Ba₄ErB₃O₁₀ possesses an ML-estimated static dielectric constant of 10.